Estimates for ideal, clean interfaces

We ran surrogate r²SCAN+rVV10 on Fm-3m ThSe(100) on Pnma LaYO3(100) (remark: this method failed a lab check: work of separation) and found that its ideal work of separation (W_sep) is 1.1 J/m².
We ran surrogate r²SCAN+rVV10 on cubic C(110) with a cubic AuZn(110) overlayer (remark: this method failed a lab check: work of separation) and found that its ideal work of separation (W_sep) is 2.09 J/m².
When trigonal Ba₅Nb₄O₁₅(0001) with a cubic ScAl₃(110) overlayer is calculated with surrogate r²SCAN+rVV10 (remark: this method failed a lab check: work of separation), the ideal work of separation (W_sep) is 0.99 J/m².
We ran surrogate r²SCAN+rVV10 on P63/mmc Os(0001) on Pmn21 Te2SO7(110) (remark: this method failed a lab check: work of separation) and found that its ideal work of separation (W_sep) is 1.38 J/m².
When tetragonal IrO₂(110) with a tetragonal HfSiS(001) overlayer is calculated with surrogate r²SCAN+rVV10, the ideal work of separation (W_sep) is 1 J/m².
We ran surrogate r²SCAN+rVV10 on Pm-3n Nb3Te(110) on Pm-3m RuAl(110) and found that its ideal work of separation (W_sep) is 4.66 J/m².
When orthorhombic Si₂N₂O(110) with a hexagonal Zr(0001) overlayer is calculated with surrogate r²SCAN+rVV10 (remark: this method failed a lab check: work of separation), the ideal work of separation (W_sep) is 2.73 J/m².
We ran surrogate r²SCAN+rVV10 on hexagonal MgB₂(101̄1) with a tetragonal Ta₂Ni(110) overlayer and found that its ideal work of separation (W_sep) is 4.57 J/m².
We ran surrogate r²SCAN+rVV10 on Fm-3m SrO(100) on C2/c YNbO4(010) and found that its ideal work of separation (W_sep) is 0.7 J/m².
We ran surrogate r²SCAN+rVV10 on trigonal SnS₂(0001) with a rhombohedral SmSI(0001) overlayer and found that its ideal work of separation (W_sep) is 0.16 J/m².
When trigonal GeO₂(101̄0) with a hexagonal Zr₂InN(0001) overlayer is calculated with surrogate r²SCAN+rVV10 (remark: this method failed a lab check: work of separation), the ideal work of separation (W_sep) is 4.27 J/m².
We ran surrogate r²SCAN+rVV10 on rhombohedral BaGeF₆(112̄0) with an orthorhombic ZrO₂(210) overlayer and found that its ideal work of separation (W_sep) is 0.57 J/m².